README: all listed values are machine-learned estimates of what the stated method would give and should not be cited as calculations or measurements. Some random noise has been added.

Estimated best-site segregation energy (interface minus semiconductor interior) for the Ti (hcp)/SiGe(001) interface with one Zr atom in an interstitial position (remark: an idealized interface) (ML-estimated r2SCAN): -3.4 eV.
For W(110) in contact with B-ended CuAl2-type Mo2B(001) across an interface containing an amount of C equivalent to 0.33 ML (remark: not checked against measurements), the ML-estimated r2SCAN relaxed work of separation is about 4.34 J/m2.
Result for a pair of adjacent defects in cuprite Cu2O comprising a single P atom replacing O and the Zr_i defect, ML-estimated HSE06 level, binding energy (drop in energy from two distant neutral defects to one neutral pair): 1.5 eV.
For the defect binding energy (pair and separate parts all uncharged, positive means bound) for a defect pair in TiO2 (I41/amd) with one Pd atom in an interstitial position next to the Nb interstitial, the ML-estimated HSE06 value is about 0.73 eV.
The ML-estimated HSE06 data give the binding energy (cost of moving the two defects far apart, all species neutral) for Li occupying one Mo site adjacent to a single Cr adatom in monolayer MoSe2 as 2.8 eV.
Checked the ML-estimated HSE06 neutral-state binding energy for the 1NN complex of an extra Fe atom between lattice sites with a single O atom replacing N in wurtzite GaN and got about 0.50 eV.
Q: What is the ML-estimated HSE06 defect-pair binding energy (all species neutral, positive for attraction) for Sc at an interstitial site taken up by a vacancy on the N sublattice in GaN? A: about 1.4 eV.
Estimated binding energy (separated minus paired, all defects neutral) for a pair of adjacent defects in SiGe, ordered as zinc blende (the real alloy is random) comprising an extra Co atom between lattice sites and the Cu_Si substitutional defect (ML-estimated HSE06): about 1.6 eV.
